Formula  Functional  Remark  Static dielectric constant
a-Zr₀.₉₂Ta₀.₀₈O₁.₁₇₃N₀.₅₇₈  ML-r²SCAN  a learned potential made the glass  28.2
a-Hf₄₀Ge₃₅As₂₅  ML-r²SCAN  a learned potential made the glass  19.3